Estimates for ideal, clean interfaces

Q: What does ML-r2SCAN+rVV10 give for hexagonal NbSi2 (0001) on top of cubic Fe (110)?
A: The work of separation is 4.89 J/m².

Task: estimate the ML-r2SCAN+rVV10 result for fcc Ag (100) on top of cubic BaNbO3 (110).
Answer: work of separation 1.03 J/m²

Q: What does ML-r2SCAN+rVV10 give for Immm V3B4(001) on C2/m Ga2O3(100) (remark: this method failed a lab check: work of separation)?
A: The work of separation is 2.68 J/m².

Q: What does ML-r2SCAN+rVV10 give for Im-3m Ta(110) on Pnma Sb2Se3(100) (remark: this method failed a lab check: work of separation)?
A: The work of separation is 2.8 J/m².

Q: What does ML-r2SCAN+rVV10 give for the delafossite-type PdCoO2 (01−11)–CuPd (110) interface (remark: this method has passed no lab check, and failed one on pairs that react)?
A: The work of separation is 2.41 J/m².

Task: estimate the ML-r2SCAN+rVV10 result for monoclinic TaSe3 (001) on top of half-Heusler LiZnN (110) (remark: this method failed a lab check: work of separation).
Answer: work of separation 0.96 J/m²

Q: What does ML-r2SCAN+rVV10 give for β′-NbRu (101) on top of trigonal GeO2 (01-11) (remark: this method failed a lab check: work of separation)?
A: The work of separation is 3.31 J/m².

Q: What does ML-r2SCAN+rVV10 give for I-43d Cu15Si4(110) on Fm-3m Pd(110)?
A: The work of separation is 4.15 J/m².

Task: estimate the ML-r2SCAN+rVV10 result for rutile RuO2 (110) on top of thortveitite-type In2Si2O7 (010) (remark: this method failed a lab check: work of separation).
Answer: work of separation 0.87 J/m²

Task: estimate the ML-r2SCAN+rVV10 result for the scheelite-type LiYF4 (112)–Zr (0001) interface (remark: this method failed a lab check: a work of adhesion's change between two substrates).
Answer: work of separation 0.92 J/m²

Task: estimate the ML-r2SCAN+rVV10 result for I-43d Bi4Si3O12(100) on I-42m NiSi3P4(100).
Answer: work of separation 1.4 J/m²

Task: estimate the ML-r2SCAN+rVV10 result for cubic PbTiO3 (100) on top of cubic RuS2 (100).
Answer: work of separation 1.09 J/m²

Task: estimate the ML-r2SCAN+rVV10 result for hexagonal TaB2 (0001) on top of monoclinic Pt6Si5 (001).
Answer: work of separation 4.59 J/m²

Task: estimate the ML-r2SCAN+rVV10 result for Fm-3m Pt(100) on Fm-3m Rb2Se(110) (remark: this method failed a lab check: work of separation).
Answer: work of separation 1.39 J/m²

Q: What does ML-r2SCAN+rVV10 give for fluorite-type PrH2 (111) on top of fcc Ag (110)?
A: The work of separation is 1.42 J/m².

Q: What does ML-r2SCAN+rVV10 give for the rock salt-type ScN (001)–Ag (001) interface (remark: this method failed its lab check)?
A: The work of separation is 1.04 J/m².

Q: What does ML-r2SCAN+rVV10 give for Pm-3m LaCd(100) on Pm-3m TbZn(100)?
A: The work of separation is 2.18 J/m².

Q: What does ML-r2SCAN+rVV10 give for orthorhombic Ni2Ge (100) on top of hexagonal AlB2 (0001)?
A: The work of separation is 3.16 J/m².

Q: What does ML-r2SCAN+rVV10 give for α-Ti3SiC2 (0001) on top of rock-salt TbTe (100)?
A: The work of separation is 2.29 J/m².

Q: What does ML-r2SCAN+rVV10 give for hexagonal C (0001) on top of cubic YPt3 (110)?
A: The work of separation is 0.79 J/m².

Task: estimate the ML-r2SCAN+rVV10 result for tetragonal TiAl (001) on top of cubic C (111) (remark: this method failed a lab check: work of separation).
Answer: work of separation 7.1 J/m²

Task: estimate the ML-r2SCAN+rVV10 result for Ir(001) on AlF3(01−12) (rhombohedral trifluoride structure) (remark: this method failed a lab check: a work of adhesion's change between two substrates).
Answer: work of separation 0.44 J/m²

Q: What does ML-r2SCAN+rVV10 give for Cd(0001) on V-ended V2AlC(0001) (211 MAX structure) (remark: this method has passed no lab check, and failed one on pairs that react)?
A: The work of separation is 2.63 J/m².

Q: What does ML-r2SCAN+rVV10 give for cubic BaNbO3 (100) on top of AlB2-type ThNi2 (10-11)?
A: The work of separation is 2.05 J/m².